Compound	Symmetry	Theory	Static k value
melilite-type MgEu₂Si₂O₇	-	ML-r2SCAN and HSE06	8.8
TiHfO₄	I4₁/amd, #141	ML-PBE0	18.5
Au₇MoFe₇Mg₁₄O₄₅	R3, #146	ML-r2SCAN+U and HSE06	14.0
Be₄CaBaAs₂N₂	R3m, #160	ML-r2SCAN and r2SCAN+rVV10	13.6